Provenance: each value below was estimated by a machine-learned model emulating the named method, and none was calculated or measured. Some random noise has been added.

For reference, the estimated r2SCAN+rVV10 relaxed work of separation for a layer of Ti(0001) on a substrate of HfC(001) (rock salt structure) with a sheet density of 9.3e14 S atoms per cm² sandwiched between them (remark: this method has passed no lab check, and failed one on pairs that react) is 1.0 J/m².
Estimated r2SCAN bulk-to-interface segregation energy for TiSi2 (C54) on SiGe(110) with one C atom in an interstitial position at the interface (remark: an idealized interface): -2.5 eV.
As for a film of Pb(001) on FeSi-type RhSi(110) with 3.2 P atoms per square nanometre at the interface (remark: not checked against measurements), the interfacial work of separation with estimated r2SCAN comes out at about 0.62 J/m².
Note that the estimated HSE06 binding energy (neutral pair relative to its separate neutral parts, positive if bound) for a complex of one S atom in place of a host O atom and the Ba_Zr substitutional defect at nearest-neighbour separation in ZrSiO4 (I41/amd) is 1.37 eV.
For the binding energy for GaAs (F-43m) containing interstitial Pd and the N-on-As substitution as nearest neighbours (remark: all defects neutral), the estimated HSE06 value is 0.6 eV.
When one W atom in an interstitial position trapped by the vacancy-centred Si4V cluster in Ge (Fd-3m) (remark: all defects neutral) is treated with estimated HSE06, the stepwise interstitial binding energy is about 4.02 eV.
If estimated HSE06 is used for Ru at a site normally held by Ga and one Mo atom in place of a host Ga atom side by side in zinc-blende GaAs, the resulting pair stabilization energy (energy saved by combining two neutral defects into a neutral complex) is 0.43 eV.
